compound	space group	theory	remark	result
Gd3YMgNi3O10	Cmcm	ML-HSE06, on the structure from r2SCAN+U	-	electronic permittivity in HSE06 4.42
NbPo2(101) surface	Pnnm	ML-r²SCAN	-	surface energy 0.35 J/m²
Tc5Si3(0001) surface	P6_3/mcm	ML-r²SCAN	-	work function 4.26 eV
glassy Al2O3-ZrO2 (47.3 mol% ZrO2, balance Al2O3)	-	ML-r2SCAN with HSE06's shift	a learned potential made the glass; this method failed a lab check	estimated Tauc gap 5.51 eV